## P-3m1 SnS2(0001) on P63/mmc V2GaC(0001)
ML-r2SCAN+rVV10 results
remark: this method failed a lab check
work of separation W_sep: 3.73 J m⁻²

## Mo2C(010)/hexagonal MoS2(0001) stack
ML-r2SCAN+rVV10 results
remark: this method failed a lab check
work of separation W_sep: 1.46 J m⁻²

## Pt2Ge3(100)/Lu2Si2O7(010) stack
ML-r2SCAN+rVV10 results
remark: this method failed a lab check
work of separation W_sep: 1.23 J m⁻²

## CoSi2(111)/SnO2(110) stack
ML-r2SCAN+rVV10 results
remark: this method failed a lab check
work of separation W_sep: 1.86 J m⁻²

## Pnma Ca2Sn(100) on Fd-3m La2Zr2O7(110)
ML-r2SCAN+rVV10 results
remark: this method failed a lab check
work of separation W_sep: 0.98 J m⁻²

## InGaAs2(100) [zincblende (110)]/HfPdSn(110) stack
ML-r2SCAN+rVV10 results
remark: this method failed a lab check
work of separation W_sep: 2.30 J m⁻²

## AlInAs2(100) [zincblende (110)]/BP(110) stack
ML-r2SCAN+rVV10 results
remark: this method failed a lab check
work of separation W_sep: 1.42 J m⁻²

## NbRuSb(110)/AgAlTe2(101) stack
ML-r2SCAN+rVV10 results
remark: this method failed a lab check
work of separation W_sep: 1.45 J m⁻²